Surrogate-model predictions

- P42/mnm RuO2(110) on Fm-3m CoSi2(110): surrogate r²SCAN+rVV10 work of separation 2.82 J m-2